Surrogate-model predictions

[ML-predicted DFT-HSE06] hafnium orthosilicate (I4₁/amd), Ga atom occupying an O lattice site neighboring a Si vacancy (remark: shallow levels aren't counted): ε(+2/+3) − E_v = 1.88 eV
[ML-predicted DFT-HSE06] rhombohedral LaAlO3 (R-3c), Be on La's site next to La on O's site: binding energy (energy cost of separating the pair) for (Be_{La}–La_{O})⁻¹ formed from Be_{La}⁻¹ + La_{O}⁰ = 2.27 eV
[surrogate DFT-HSE06] sinoite (disilicon dinitride oxide), F atom occupying a N lattice site neighboring a Re atom occupying a Si lattice site (remark: shallow levels aren't counted): ε(0/+1) − E_v = 3.26 eV
[surrogate DFT-r2SCAN] zinc blende cadmium(II) telluride (F4̄3m), V_{Te}-mediated S_{Te} diffusion, neutral: migration barrier = 1.82 eV
[ML-estimated DFT-HSE06] hexagonal gallium(III) nitride, N vacancy neighboring a Ni interstitial defect (remark: shallow levels aren't counted): ε(+1/+2) − E_v = 1.17 eV
[surrogate DFT-r2SCAN] diamond-cubic germanium (Fd3̄m), V_{Ge}-mediated Cu_{Ge} diffusion, +1 charge state: migration barrier = 0.83 eV
[estimated DFT-HSE06] fluorite-type calcium difluoride (Fm3̄m), migration of the In interstitial, +1 charge state: migration barrier = 1.11 eV
[ML-predicted DFT-HSE06] tetragonal strontium titanium oxide, Ca atom occupying a Ti lattice site neighboring a Fe atom occupying a Ti lattice site (remark: shallow levels aren't counted): acceptor ionization energy (-1/0) = 0.89 eV